# ML estimates for real and hypothetical materials

With ML-HSE, we obtain for CaMnNbCdO6 in Cmce an estimated bandgap of 2.55 eV.

With ML-DD-r2SCANH with spin-orbit coupling, we obtain for AgF6NaTi in P321 an estimated bandgap of 7.03 eV.

With an ML model of an optimally tuned hybrid, we obtain for LuOSi3 in P-3m1 an estimated bandgap of 1.34 eV.

With ML-HSE, we obtain for Ca3RhGe2 in Pnma an estimated bandgap of 0.00 eV.

With ML-HSE, we obtain for KAc2GaS5 in I4/mcm an estimated bandgap of 2.70 eV.

With ML-GW (G₀W₀@r2SCAN), we obtain for Cu2GaNS4 in I-4 an estimated bandgap of 0.96 eV.

With ML-DD-RSH-CAM with spin-orbit coupling, we obtain for Ge4STe3 in R3m an estimated bandgap of 0.41 eV.

With ML-HSE, we obtain for Ag3CsSc3Te8Y in R-3m an estimated bandgap of 1.14 eV.

Calculations on Ge2Mn2U in I4mm with ML-HSE yield an estimated bandgap of 0.00 eV.

With ML-QSGW, we obtain for Ba5O2Ru2 in P4/mmm an estimated bandgap of 0.13 eV.

With ML-HSE, we obtain for NaNbO5Sn in P2_1 an estimated bandgap of 4.41 eV.

Calculations on Na2TiSc2Te6 in P-1 with ML-HSE yield an estimated bandgap of 0.74 eV.

With ML-HSE, we obtain for CaOSc in R-3m an estimated bandgap of 0.00 eV.

Calculations on Tl2GeSnS4 in C2/c with ML-G0W0 with spin-orbit coupling yield an estimated bandgap of 2.01 eV.

Calculations on AgHfF6 in Fm-3m with ML-GW (G₀W₀@r2SCAN) yield an estimated bandgap of 3.40 eV.

With ML-HSE, we obtain for B3Be13Si6Ti8V3 in R-3m an estimated bandgap of 0.00 eV.

With ML-HSE, we obtain for LaAgOS in P4/nmm an estimated bandgap of 2.38 eV.

Calculations on BrCa2ClF2 in P4mm with ML-HSE yield an estimated bandgap of 6.70 eV.

Calculations on GaHfSe3 in R-3 with ML-HSE yield an estimated bandgap of 1.17 eV.

With ML-HSE, we obtain for C2PSr in C2/m an estimated bandgap of 0.48 eV.

Calculations on AuBa2Ga2 in C2/c with ML-HSE yield an estimated bandgap of 0.00 eV.

Calculations on Se4SiSn in P-42c with ML-HSE yield an estimated bandgap of 1.33 eV.

Calculations on AlAs2K2S7 in C2/m with ML-HSE yield an estimated bandgap of 2.72 eV.

With ML-HSE, we obtain for Rb2ScVNiBr9 in P21 an estimated bandgap of 2.95 eV.

Calculations on BiAlGeO5 in Pbam with ML-HSE yield an estimated bandgap of 3.57 eV.

Calculations on LaPdSe in P4/nmm with ML-HSE yield an estimated bandgap of 0.00 eV.

Calculations on MnO10Ti4 in I4_1/a with ML-PBE0 yield an estimated bandgap of 4.10 eV.

Calculations on Fe3Ni2Pd4 in C2/m with ML-HSE yield an estimated bandgap of 0.00 eV.

With ML-HSE06+D3, we obtain for OTl2 in P-3m1 an estimated bandgap of 0.83 eV.

With ML-HSE, we obtain for CrNbO7Y in P2_1/c an estimated bandgap of 3.83 eV.

With ML-HSE06+D3, we obtain for NaSr3Br4Cl3 in P63mc an estimated bandgap of 6.04 eV.

With ML-HSE, we obtain for BaF2NiO in P1 an estimated bandgap of 4.52 eV.